# Approximate values from a learned model (not calculations)

Al2HoRh3 (space group P6/mmm, no. 191) | ML-r2SCAN meta-GGA | phonon-limited resistivity at 300 K 19 μΩ cm
LaMo2N6Y (space group P42/mnm, no. 136), N vacancy (V_{N}) diffusion, path: the easiest | ML-r2SCAN on a learned potential's paths | migration barrier 1.0 eV
AlCo2LaO5(0 1 0) surface (space group C2/c, no. 15) | ML-r2SCAN+U+rVV10 | surface energy 1.4 J/m2
junction between PbZrO3 and BaTiO3 on a (001) SrZr0.25Sn0.75O3 substrate | an ML model of a dielectric-dependent hybrid with spin–orbit coupling (remark: this method failed a lab check) | hole barrier from the first layer into the second 0.5 eV